# Neural-network predictions for known or invented materials (not first-principles results)

Within ML-DFT (r2SCAN), Mg6PtIn5 (P2/m) is found to have an imaginary permittivity ε″ at 633 nm of 19.6. Within ML-DFT (r2SCAN), CaY$_9$ZnAg$_{13}$ (I4/m) is found to have an ε$_2$^inter(1.5 eV) of 10.5.